Q: What does ML-r²SCAN give for Au2 Ca1 Sn1 in P63/mmc?
A: The K_0 is 73 GPa.

Task: estimate the ML-r²SCAN result for the amorphous SiO2–Ir3Os interface (remark: a learned potential made the glass).
Answer: unrelaxed W_sep 0.6 J/m²

Task: estimate the ML-HSE06 result for Al1 Ba14 Mg7 Mo8 O45 in P21/c.
Answer: high-frequency dielectric constant 4.8

Q: What does ML-r2SCAN+rVV10 give for the (100) surface of Cs2 Pb1 S3 in P-1 (from the bulk band edges)?
A: The valence band maximum below the vacuum level is 4.6 eV.

Q: What does ML-r2SCAN+rVV10 give for Tl2RuO6 in P42/mnm?
A: The shear modulus μ is 40 GPa.

Q: What does an ML model of a learned potential give for amorphous Si-Mg-Ti-Sc-O-N (cation ratio Si:Mg:Ti:Sc = 68:12:11:9, N/(N+O) = 0.37)?
A: The volumetric mass density is 2.9 g cm⁻³.

Q: What does ML-r²SCAN give for Au2 Zr1 in Fd-3m?
A: The K_0 is 155 GPa.

Q: What does ML-HSE06 give for carbon substituting for arsenic in As1 Ca1 Cu1 in P63/mmc (remark: further charges may be stable)?
A: The charge-state transition level (+/0) referenced to the VBM is 0.0 eV.

Task: estimate the ML-r2SCAN with hybrid band edges result for the GaN/amorphous Ba2Nd2O5 interface (remark: a learned potential made the glass; this method failed a lab check; 4f levels left out).
Answer: conduction-edge offset (insulator relative to the semiconductor) 1.1 eV

Q: What does an ML model of a learned potential give for amorphous SiTiTaOx (Si:Ti:Ta = 38:33:29)?
A: The volumetric mass density is 4.1 g cm⁻³.

Q: What does ML-HSE06 + SOC give for InAs0.0625P0.9375/GaAs0.5Sb0.5 on InP(001) (remark: this method failed a lab check)?
A: The hole barrier from the first layer into the second layer is -0.8 eV.

Q: What does ML-r2SCAN+U give for Co1 Cr3 O12 Rh1 in P-1?
A: The formation energy is -1.4 eV/atom.

Task: estimate the ML-r²SCAN result for Cu at infinite dilution in omega-phase titanium.
Answer: E_sol relative to the pure solute element 0.4 eV

Q: What does ML-r2SCAN+rVV10 give for C18H22CuN4O8 in P-1?
A: The shear modulus μ is 8 GPa.

Q: What does ML-r²SCAN give for Ba1 Ca2 In1 La2 Zr1 in Amm2?
A: The free-carrier plasma frequency is 1.7 eV.

Q: What does ML-HSE06 give for Cs on Si's site in Cs2SiSe2S in C2/m (remark: further charges may be stable)?
A: The charge-state transition level (+/0) referenced to the VBM is 0.9 eV.

Task: estimate the ML-HSE06 result for Sn1 Te4 Tl2 Zn1 in I-42m.
Answer: predicted energy gap 0.7 eV

Q: What does ML-r2SCAN with HSE06 band edges give for the fluorine self-interstitial in lithium hexafluoroplatinate(IV) (Li2PtF6) in P42/mnm (remark: further charges may be stable)?
A: The charge-state transition level (+/0) referenced to the VBM is 0.8 eV.

Q: What does ML-HSE06 give for Lu2Mo4O15 in P-1?
A: The predicted energy gap is 4.4 eV.

Task: estimate the ML-r²SCAN result for Cu3 In2 Te2 in R-3m.
Answer: free-carrier plasma frequency 3.7 eV

Q: What does ML-r²SCAN give for B10 Cr2 Fe3 Ti3 V2 in Fm-3m?
A: The predicted energy gap is 0.0 eV.

Task: estimate the ML-r2SCAN+rVV10 with HSE06 band edges result for cubic Ir (100) deposited on cubic ScN (100) (remark: this method failed a lab check).
Answer: n-type barrier height 0.2 eV

Task: estimate the ML-r2SCAN+rVV10 result for Y2MnSe4 in Fd-3m.
Answer: effective hole mass 0.9 m_e

Q: What does ML-r2SCAN+rVV10 with HSE06 band edges give for cubic HoTl (110) deposited on perovskite CaSnO3 (010) (remark: this method failed a lab check; 4f levels left out)?
A: The n-type barrier height is 0.1 eV.

Task: estimate the ML model of a learned potential result for amorphous Sb41Ta29Sc21Al9 oxynitride with 11% N.
Answer: volumetric mass density 5.5 g cm⁻³

Q: What does ML-r²SCAN give for a neutral niobium vacancy in rock-salt niobium nitride (Nb-rich)?
A: The ΔE_f is 0.1 eV.

Q: What does ML-optB86b-vdW give for Ba1 Pt1 Sr3 in I4mm?
A: The formation energy is -0.4 eV/atom.

Q: What does ML-r²SCAN give for PdTa3Te6 in P4/mmm?
A: The predicted energy gap is 0.0 eV.

Task: estimate the ML-r2SCAN+rVV10 result for the (001) surface of Be4 Cd1 Se5 in I-4m2 (from the bulk band edges).
Answer: valence band maximum below the vacuum level 4.6 eV

Q: What does ML-r²SCAN give for Ca1 Ge1 Sn2 Te4 in P31?
A: The high-frequency dielectric constant is 24.

Task: estimate the ML-r²SCAN result for La1 S1 Sc1 Se1 Te1 in Cc.
Answer: effective hole mass 0.5 m_e

Q: What does ML-r2SCAN+rVV10 with HSE06 band edges give for cuprite Cu2O (110) covered by cubic BaF2 (111)?
A: The hole barrier from the film into the substrate is -4.7 eV.